Estimates from a network trained on simulations for known or invented materials (not first-principles results)

| Crystal | Space group | Functional | Electronic permittivity |
|---|---|---|---|
| BiInWO6 | P-31c | ML-HSE06 | 5.38 |